Properties predicted by machine learning for possibly hypothetical materials.

K3AlP2 (space group P-1), interstitial K by ML-DD-RSH-CAM (remark: further charges may be stable) → (+/0) defect level above the top of the valence band 1.9 eV